At the ML-r²SCAN level, Au3Rh4Si in I4/mmm shows an estimated bandgap energy of 0.00 eV. According to ML-r2SCAN+rVV10, ErMo(CBr)8·4H2O in P4/nmm (remark: 4f levels left out) has an estimated bandgap energy of 1.37 eV. According to ML-r²SCAN, LaSc2Co9 in R-3m has an estimated bandgap energy of 0.00 eV. According to ML-r²SCAN, FeZr23N12 in Pmm2 has an estimated bandgap energy of 0.00 eV.